{"compound": "AlLaGe2", "space_group": "P-3m1, trigonal", "system": "neutral V_Ge defect, Ge-rich", "method": "ML-r2SCAN", "E_f [eV]": 0.84}
{"compound": "Ta5Hf3C4", "space_group": "Pmc2_1, orthorhombic", "system": "neutral V_Ta defect, Ta-rich", "method": "ML-r2SCAN", "E_f [eV]": 4.31}
{"compound": "NiLaSrSbO6", "space_group": "Pc, monoclinic", "system": "neutral V_O defect, O-rich", "method": "ML-r²SCAN+U", "E_f [eV]": 4.39}
{"compound": "NiBi2SrSe5", "space_group": "P4/mbm, tetragonal", "system": "neutral V_Bi defect, Bi-rich", "method": "ML-r²SCAN+rVV10", "E_f [eV]": 1.88}
{"compound": "Nb5N2", "space_group": "C2/c", "system": "neutral N vacancy, N-rich", "method": "ML-r2SCAN", "E_f [eV]": 3.35}
{"compound": "GaCu5S3", "space_group": "Cmcm, orthorhombic", "system": "neutral V_S defect, S-rich", "method": "ML-r²SCAN+rVV10", "E_f [eV]": 2.05}
{"compound": "Y6Cu8Si10W", "space_group": "Cc, monoclinic", "system": "neutral V_W defect, W-rich", "method": "ML-r2SCAN", "E_f [eV]": 0.89}
{"compound": "ordered W0.75Mo0.25S2", "space_group": "P-6m2, hexagonal", "system": "neutral V_W defect, W-rich", "method": "ML-r²SCAN+rVV10", "E_f [eV]": 6.94}